Surrogate-model predictions

compound, functional, W_sep [J m-2]
antifluorite K2S(111) on hexagonal WSe2(0001), estimated r²SCAN+rVV10, 0.24
Fm-3m NdTe(100) on P-3m1 Ta2C(01-11), estimated r²SCAN+rVV10, 1.76